Estimates, from a fitted model

Recall that the ML-estimated thermal conductivity of La4Y2Si4O17 is 3.80 W/(m K).
Recall that the ML-estimated forbidden gap of Ba2NiSO6 is 4.14 eV.